Surrogate-model predictions

{"formula": "ThN(111) (Fm-3m)/TiO2(101) (I41/amd)", "xc": "estimated r2SCAN+rVV10", "remark": "this method failed a lab check: work of separation", "work of separation per unit area [J/m²]": 2.9}
{"formula": "Im-3m Na(110) on Pmmn CuTe(001)", "xc": "estimated r2SCAN+rVV10", "work of separation per unit area [J/m²]": 1}
{"formula": "V5Si3(101) (I4/mcm)/Hf2Ge(112) (I4/mcm)", "xc": "estimated r2SCAN+rVV10", "work of separation per unit area [J/m²]": 4.2}
{"formula": "Cmcm Y3Ge4(001) on P63/mmc Er(10-10)", "xc": "estimated r2SCAN+rVV10", "work of separation per unit area [J/m²]": 2.7}
{"formula": "BP(111)B (F-43m)/Rb2S(111) (Fm-3m)", "xc": "estimated r2SCAN+rVV10", "work of separation per unit area [J/m²]": 0.6}
{"formula": "Pm-3m CoGa(110) on Pm-3m SrTiO3(110)", "xc": "estimated r2SCAN+rVV10", "remark": "this method failed a lab check: work of separation", "work of separation per unit area [J/m²]": 1}
{"formula": "PdGe(101) (Pnma)/Mo2N(001) (I41/amd)", "xc": "estimated r2SCAN+rVV10", "work of separation per unit area [J/m²]": 2.8}
{"formula": "TiSb2(101) (I4/mcm)/Ti3AlC2(0001) (P63/mmc)", "xc": "estimated r2SCAN+rVV10", "work of separation per unit area [J/m²]": 3.3}
{"formula": "Pd3Te2(010) (Cmcm)/KZnF3(110) (Pm-3m)", "xc": "estimated r2SCAN+rVV10", "remark": "this method failed a lab check: work of separation", "work of separation per unit area [J/m²]": 0.5}
{"formula": "PdHg(101) (P4/mmm)/MgF2(100) (P42/mnm)", "xc": "estimated r2SCAN+rVV10", "remark": "this method failed a lab check: work of separation", "work of separation per unit area [J/m²]": 0.3}
{"formula": "Co2FeAl(110) (Fm-3m)/MoB2(10-14) (R-3m)", "xc": "estimated r2SCAN+rVV10", "work of separation per unit area [J/m²]": 3.6}
{"formula": "Pnma Co2Si(001) on P3121 GeO2(10-10)", "xc": "estimated r2SCAN+rVV10", "remark": "this method failed a lab check: work of separation", "work of separation per unit area [J/m²]": 2.7}
{"formula": "HoMg(100) (Pm-3m)/LaSeF(10-10) (P63/mmc)", "xc": "estimated r2SCAN+rVV10", "remark": "this method failed a lab check: work of separation", "work of separation per unit area [J/m²]": 1.7}
{"formula": "MgAu(100) (Pm-3m)/Li2O(111) (Fm-3m)", "xc": "estimated r2SCAN+rVV10", "remark": "this method failed a lab check: work of separation", "work of separation per unit area [J/m²]": 0.6}
{"formula": "Co2Si(100) (Pnma)/NaMgF3(001) (Pnma)", "xc": "estimated r2SCAN+rVV10", "remark": "this method failed a lab check: work of separation", "work of separation per unit area [J/m²]": 0.9}
{"formula": "Ta2AlC(0001) (P63/mmc)/YRh2(111) (Fd-3m)", "xc": "estimated r2SCAN+rVV10", "work of separation per unit area [J/m²]": 4.1}